Sr3As2O8 [#166] was studied in ML-r2SCAN meta-GGA, where its mean electron effective mass equals 0.41 electron masses.
Zn2BeTe3 [#14] was studied in ML-r2SCAN meta-GGA, where its mean electron effective mass equals 0.52 electron masses.
Within ML-r2SCAN+U, Ni3PtO2(BO3)2 [#12] is found to have a mean electron effective mass of 7.6 electron masses.
N8H6O5Pb [#14] was studied in ML-r2SCAN+rVV10, where its mean electron effective mass equals 5.4 electron masses.